Estimates for ideal, clean interfaces

{"compound": "CuAl(001)/Ni2Si(001) interface", "method": "ML-predicted r²SCAN+rVV10", "work of interfacial separation [J/m^2]": 3.29}
{"compound": "SrMg(110)/SrHfO3(010) interface", "method": "ML-predicted r²SCAN+rVV10", "remark": "this method failed a lab check: work of separation", "work of interfacial separation [J/m^2]": 0.91}
{"compound": "Pmc21 ScAlN2(010) [wurtzite (10-10)] on P41212 SiO2(100)", "method": "ML-predicted r²SCAN+rVV10", "work of interfacial separation [J/m^2]": 3.47}
{"compound": "Al(111)/Fe(111) interface", "method": "ML-predicted r²SCAN+rVV10", "work of interfacial separation [J/m^2]": 4.36}
{"compound": "Bi2Ir2O7(100)/Cu3Au(100) interface", "method": "ML-predicted r²SCAN+rVV10", "work of interfacial separation [J/m^2]": 1.62}
{"compound": "Tl(0001) bonded to anti-CdI2-type Nb2C(01−12)", "method": "ML-predicted r²SCAN+rVV10", "remark": "this method has passed no lab check, and failed one on pairs that react", "work of separation (WoS) [J/m^2]": 1.92}
{"compound": "Ce(001) bonded to Mn5Si3-type Ti5Si3(10−10)", "method": "ML-predicted r²SCAN+rVV10", "remark": "this method has passed no lab check, and failed one on pairs that react", "work of separation (WoS) [J/m^2]": 2.7}
{"compound": "Pnma Nb2C(100) on Pnma SrCaGe(101)", "method": "ML-predicted r²SCAN+rVV10", "remark": "this method failed a lab check: work of separation", "work of interfacial separation [J/m^2]": 2.14}
{"compound": "SrHg(110)/ZnAl2O4(100) interface", "method": "ML-predicted r²SCAN+rVV10", "remark": "this method failed a lab check: work of separation", "work of interfacial separation [J/m^2]": 2.05}
{"compound": "Pm-3m VRh3(100) on Pm-3m ThTe(110)", "method": "ML-predicted r²SCAN+rVV10", "work of interfacial separation [J/m^2]": 3.35}
{"compound": "P4/mbm Mo3B2(100) on Fm-3m K2Te(110)", "method": "ML-predicted r²SCAN+rVV10", "remark": "this method failed a lab check: work of separation", "work of interfacial separation [J/m^2]": 1.23}
{"compound": "Fm-3m ZrB12(100) on Fm-3m Cs2SnCl6(100)", "method": "ML-predicted r²SCAN+rVV10", "remark": "this method failed a lab check: work of separation", "work of interfacial separation [J/m^2]": 0.37}
{"compound": "La(001) bonded to ζ-Fe2N-type V2C(110)", "method": "ML-predicted r²SCAN+rVV10", "remark": "this method has passed no lab check, and failed one on pairs that react", "work of separation (WoS) [J/m^2]": 3.04}
{"compound": "Pt(111) bonded to rock salt-type NaCl(110)", "method": "ML-predicted r²SCAN+rVV10", "remark": "this method failed a lab check: a work of adhesion's change between two substrates", "work of separation (WoS) [J/m^2]": 0.67}
{"compound": "P42/mnm CoGa3(001) on P63/mmc Mg(10-11)", "method": "ML-predicted r²SCAN+rVV10", "work of interfacial separation [J/m^2]": 2.34}
{"compound": "Im-3m W(100) on I-42d CuAlS2(101)", "method": "ML-predicted r²SCAN+rVV10", "remark": "this method failed a lab check: work of separation", "work of interfacial separation [J/m^2]": 2.83}